Learned estimates of DFT results (not calculations).

Compound	Space group	Theory	Energy of formation [eV per atom]
AgCuGeMn3	Cc	ML-HSE06	-0.09